Every entry in this file is a machine-learned estimate of what the listed functional would return, not a calculated or measured result. Some random noise has been added.

For a pair of adjacent defects in SrTiO3 (I4/mcm) comprising one Sn atom in place of a host Sr atom and the V_Sr defect (remark: all defects neutral), the binding energy expected from surrogate HSE06 is 2.4 eV.
Surrogate HSE06 pairing energy (isolated neutral defects minus neutral pair, positive if bound) for Ni occupying one B site directly beside an extra F atom between lattice sites in zinc-blende BAs: about 1.34 eV.
For a system consisting of the 1NN complex of the Te_O substitutional defect with an extra Al atom between lattice sites in HfSiO4 (remark: all defects neutral), the surrogate HSE06 defect-defect binding energy is 0.1 eV.
Surrogate HSE06 pair binding energy for a pair of adjacent defects in Ga2O3 (C2/m) comprising one Co atom in place of a host Ga atom and the N_i defect (remark: all defects neutral): 1.5 eV.
